{"formula": "CaZr(BH4)6", "sg": "Fm-3, no. 202", "xc": "ML-DFT-HSE06", "estimated band gap [eV]": 5.34}
{"formula": "Li2BaCdAs2", "sg": "P-4m2", "xc": "ML-DFT-HSE06", "estimated band gap [eV]": 1.29}
{"formula": "LiBeN", "sg": "Cmce, no. 64", "xc": "ML-DFT-HSE06", "estimated band gap [eV]": 3.54}
{"formula": "Na3AlAs2", "sg": "Ibam, no. 72", "xc": "ML-DFT-HSE06", "estimated band gap [eV]": 1.65}
{"formula": "BaLuF5", "sg": "C2/c", "xc": "ML-DFT-HSE06", "estimated band gap [eV]": 9.37}
{"formula": "AlNb4V3O16", "sg": "Pmm2, no. 25", "xc": "ML-DFT-HSE06", "estimated band gap [eV]": 2.03}
{"formula": "Fe2CuF8", "sg": "C2/m, no. 12", "xc": "ML-DFT-HSE06", "estimated band gap [eV]": 4.01}
{"formula": "Ba2GaMg2", "sg": "C2/m, no. 12", "xc": "ML-DFT-HSE06", "estimated band gap [eV]": 0.00}